Calculated results with some random noise added

approximate HSE gives a defect pair of a substitutional vanadium impurity at the Si site and antisite C on the Si sublattice in 4H-carborundum in P6$_3$mc, No. 186 a transition level below conduction band (0/-1) of 1.18 eV.